Estimates for ideal, clean interfaces

ZrGe₂(010)/rhombohedral LaAlO₃(011̄2)
functional: estimated r2SCAN+rVV10
remark: this method failed a lab check: work of separation
work of separation: 1.64 J/m²

YbHg(110)/AlF₃(011̄2)
functional: estimated r2SCAN+rVV10
remark: this method failed a lab check: work of separation
work of separation: 1.15 J/m²

LaSn₃(100)/ZrSiS(001)
functional: estimated r2SCAN+rVV10
work of separation: 1.07 J/m²

Fm-3m InTe(111) on P63/mmc Mg(0001)
functional: estimated r2SCAN+rVV10
work of separation: 0.93 J/m²

Ni₃C(101̄4)/SmRh(100)
functional: estimated r2SCAN+rVV10
work of separation: 4.15 J/m²

Y(0001) on TaN(11−20) (ε-TaN structure)
functional: estimated r2SCAN+rVV10
remark: this method has passed no lab check, and failed one on pairs that react
work of separation: 3.42 J/m²

P6222 TaGe2(10-10) on R-3c AlF3(10-14)
functional: estimated r2SCAN+rVV10
remark: this method failed a lab check: work of separation
work of separation: 1.1 J/m²

Pnma SrCaSi(001) on I4/mmm Sm2O2Te(102)
functional: estimated r2SCAN+rVV10
work of separation: 0.92 J/m²

SrGa₄(101)/PdTe(101̄0)
functional: estimated r2SCAN+rVV10
work of separation: 1.12 J/m²

Pt(110)/Ti₂InN(0001)
functional: estimated r2SCAN+rVV10
work of separation: 6.27 J/m²

Pm-3n V3Si(100) on Pm-3m HoTl(100)
functional: estimated r2SCAN+rVV10
work of separation: 3.2 J/m²

Pm-3n V3Ge(100) on P4/mcc NbTe4(100)
functional: estimated r2SCAN+rVV10
work of separation: 2.29 J/m²

Ni(111)/PdP₂O₆(010)
functional: estimated r2SCAN+rVV10
remark: this method failed a lab check: work of separation
work of separation: 0.92 J/m²

SnTe(110)/Ag₂GeS₃(110)
functional: estimated r2SCAN+rVV10
work of separation: 0.38 J/m²

Mo(100)/RuAs₂(101)
functional: estimated r2SCAN+rVV10
remark: this method failed a lab check: work of separation
work of separation: 4.2 J/m²

ZnSnF₆(011̄2)/HfO₂(011) (Pbca)
functional: estimated r2SCAN+rVV10
work of separation: 0.9 J/m²